# Properties predicted by machine learning for materials that may not exist (not simulated directly)

At the ML-r²SCAN shifted to the HSE06 gap level, Ba4 Cl1 F1 N2 [R-3m] shows an estimated optical absorption onset relative to E$_g$ of 0.258 eV.